{"compound": "crystalline Nb3Au on amorphous HfO2", "method": "ML-r2SCAN meta-GGA", "remark": "a learned potential made the glass; this method failed a lab check", "effective work function [eV]": 3.8}
{"compound": "film of crystalline Mo₃Ta on a-HfO₂, with 7 interfacial O atoms per nm²", "method": "ML-r2SCAN meta-GGA", "remark": "a learned potential made the glass; this method failed a lab check", "effective work function [eV]": 4.3}
{"compound": "film of crystalline AlTa on a-ZrO₂", "method": "ML-r2SCAN meta-GGA", "remark": "a learned potential made the glass; this method failed a lab check", "effective work function [eV]": 3.7}
{"compound": "film of crystalline HfWN₂ on a-HfO₂, with 2 interfacial O atoms per nm²", "method": "ML-r2SCAN meta-GGA", "remark": "a learned potential made the glass; this method failed a lab check", "effective work function [eV]": 4.0}
{"compound": "film of Au₃Hf on a-SiO₂", "method": "ML-r2SCAN meta-GGA", "remark": "a learned potential made the glass; this method failed a lab check", "effective work function [eV]": 4.3}
{"compound": "film of Sn₃Zn on a-SiO₂", "method": "ML-r2SCAN meta-GGA", "remark": "a learned potential made the glass; this method failed a lab check", "effective work function [eV]": 4.2}
{"compound": "Pd3W on amorphous HfO2", "method": "ML-r2SCAN meta-GGA", "remark": "a learned potential made the glass; this method failed a lab check", "effective work function [eV]": 4.4}
{"compound": "film of Ru₃Be on a-SiO₂", "method": "ML-r2SCAN meta-GGA", "remark": "a learned potential made the glass; this method failed a lab check", "effective work function [eV]": 4.4}